## CaGe3Ni2 (space group C2)
ML-r²SCAN results
interband imaginary permittivity ε″ at 1.5 eV: 25.9